## AsBiF5 (space group C2/c, #15)
ML-r²SCAN+U results
bulk modulus: 26 GPa

## ordered Mo0.9375W0.0625Te (space group Pc, #7)
ML-r²SCAN results
bulk modulus: 28 GPa

## Sn3As (space group I-4, #82), (1 0 0)-oriented surface
ML-r²SCAN results
work function: 4.4 eV

## amorphous Sn0.56Mg0.34Ga0.1O1.61
ML-r²SCAN+rVV10 results
remark: a learned potential made the glass
Young's modulus: 130 GPa

## Ca3Ti on an amorphous alumina substrate
ML-r²SCAN results
remark: a learned potential made the glass; this method failed a lab check
effective work function: 3.3 eV

## amorphous As12S64Te6Ti18
ML-r²SCAN with HSE06's shift results
remark: a learned potential made the glass; this method failed a lab check
estimated Tauc gap: 1.6 eV

## interface of Si0.3125Ge0.59375Sn0.09375 with Ge0.8125Si0.1875, (001) orientation, at the in-plane lattice constant of Si0.125Ge0.875
ML-HSE06 + SOC results
remark: this method failed a lab check
electron barrier from the first layer into the second: 0.0 eV

## InAl3Sb4 (space group P-43m)
ML-r²SCAN results
electronic permittivity by r2SCAN: 11